README: all listed values are machine-learned estimates of what the stated method would give and should not be cited as calculations or measurements. Some random noise has been added.

As for a defect pair in litharge-type SnO with substitutional Mg on the Sn site next to the Te-on-O substitution, the pairing energy (isolated neutral defects minus neutral pair, positive if bound) with ML-estimated HSE06 comes out at 0.17 eV.
Density functional theory with ML-estimated HSE06 puts the neutral-pair binding energy (positive when the pair is more stable than its separate neutral parts) for interstitial H and Li substituting for W side by side in WSe2 (P63/mmc) at about 1.6 eV.
We report the ML-estimated HSE06 pair binding energy (neutral charge states, negative if unbound) for a defect pair in β-Ga2O3 with Re substituting for Ga next to Ti occupying one Ga site as 0.62 eV.
In the case of Te occupying one O site with the Au-on-Al substitution as its nearest neighbour in Al2O3 (C2/m), the pair stabilization energy (energy saved by combining two neutral defects into a neutral complex) from ML-estimated HSE06 is 1.92 eV.
The short answer is that the ML-estimated HSE06 binding energy for the C_i defect adjacent to the Bi_La substitutional defect in La2O3 (P-3m1) (remark: all defects neutral) is 3.84 eV.
Result for the first-neighbour pair formed by Se at a site normally held by O and an extra Mn atom between lattice sites in In2O3, ML-estimated HSE06 level, association energy (energy released on pairing, with all species neutral): 0.30 eV.
Note that the ML-estimated HSE06 binding energy (drop in energy from two distant neutral defects to one neutral pair) for the O_N substitutional defect and F substituting for N in adjacent positions in the bulk hexagonal BN lattice is 3.2 eV.
With exchange and correlation described by ML-estimated HSE06, the binding energy (separated minus paired, all defects neutral) for a single vanadium interstitial as a nearest neighbour of a single Cl interstitial in quartz-type GeO2 is 4.3 eV.
The ML-estimated HSE06 prediction for the binding energy (neutral pair relative to its separate neutral parts, positive if bound) of the 1NN complex of Bi occupying one Se site with the Co-on-W substitution in bulk 2H-WSe2 is 0.7 eV.
For a single Br atom replacing Se directly beside a single Li adatom in monolayer MoSe2, ML-estimated HSE06 gives the pair binding strength (energy by which the neutral pair lies below its separate neutral constituents) as 1.0 eV.
Turning to the nearest-neighbour pair of one Nb atom in place of a host Si atom and a vacant Si site in orthorhombic Si2N2O, the ML-estimated HSE06 defect binding energy (pair and separate parts all uncharged, positive means bound) amounts to 6.3 eV.
The ML-estimated HSE06 result for the neutral-pair binding energy of the first-neighbour pair formed by Ca occupying one Hf site and C at a site normally held by O in polar orthorhombic HfO2 is 2.63 eV.
According to ML-estimated HSE06, the defect-pair binding energy (all species neutral, positive for attraction) for one Zn atom in an interstitial position as a nearest neighbour of the Cl-on-O substitution in rutile GeO2 equals -0.4 eV.
Here the binding energy (energy released when two neutral defects form a neutral pair) for a defect pair in ZrO2 with Sn occupying one Zr site next to one Si atom in place of a host Zr atom is given by ML-estimated HSE06 as about 0.5 eV.
Checked the ML-estimated HSE06 pair binding energy (neutral charge states, negative if unbound) for the Be_Ge substitutional defect adjacent to a single Ag interstitial in rutile GeO2 and got about 5.65 eV.
